- Ga<sub>3</sub>Pt<sub>12</sub>V (space group P4/mmm): ML-r2SCAN meta-GGA absorption of a small sphere in water (400 to 700 nm) 10 μm²/μm³
- Ba2MgZn4Ga3 (space group P-4m2): ML-r2SCAN meta-GGA absorption of a small sphere in water (400 to 700 nm) 16 μm²/μm³
- Hf4Zr2SiGeB2 (space group P4/mmm): ML-r2SCAN meta-GGA absorption of a small sphere in water (400 to 700 nm) 13 μm²/μm³
- Au<sub>2</sub>BKSc (space group P4/mmm): ML-r2SCAN meta-GGA absorption of a small sphere in water (400 to 700 nm) 24 μm²/μm³
- BGe<sub>2</sub>Ru<sub>3</sub>Sc<sub>3</sub> (space group P-62m): ML-r2SCAN meta-GGA absorption of a small sphere in water (400 to 700 nm) 11 μm²/μm³
- Ag<sub>5</sub>CaNi (space group I-4m2): ML-r2SCAN meta-GGA absorption of a small sphere in water (400 to 700 nm) 26 μm²/μm³
- Mg<sub>8</sub>N<sub>4</sub>Pd (space group Pmn2<sub>1</sub>): ML-r2SCAN+rVV10 absorption of a small sphere in water (400 to 700 nm) 16 μm²/μm³
- CoPd<sub>2</sub>Zr<sub>6</sub> (space group P-62m): ML-r2SCAN meta-GGA absorption of a small sphere in water (400 to 700 nm) 14 μm²/μm³
- ScV<sub>7</sub> (space group Fm-3m): ML-r2SCAN meta-GGA absorption of a small sphere in water (400 to 700 nm) 11 μm²/μm³
- Ag<sub>2</sub>SiSnSr (space group I4mm): ML-r2SCAN meta-GGA absorption of a small sphere in water (400 to 700 nm) 16 μm²/μm³
- Zr5ZnSb3 (space group P63/mcm): ML-r2SCAN meta-GGA absorption of a small sphere in water (400 to 700 nm) 16 μm²/μm³
- GaIrU (space group P6<sub>3</sub>/mmc): ML-r2SCAN meta-GGA absorption of a small sphere in water (400 to 700 nm) 13 μm²/μm³
- AgAl<sub>3</sub>Cu<sub>4</sub>La<sub>2</sub> (space group P-4m2): ML-r2SCAN meta-GGA absorption of a small sphere in water (400 to 700 nm) 27 μm²/μm³
- FePtSi<sub>2</sub> (space group Cmmm): ML-r2SCAN meta-GGA absorption of a small sphere in water (400 to 700 nm) 12 μm²/μm³
- SrGa3Au4 (space group P4/mmm): ML-r2SCAN meta-GGA absorption of a small sphere in water (400 to 700 nm) 18 μm²/μm³
- Ga<sub>4</sub>Nb<sub>4</sub>Ni<sub>3</sub>Rh<sub>3</sub> (space group P-6): ML-r2SCAN meta-GGA absorption of a small sphere in water (400 to 700 nm) 9 μm²/μm³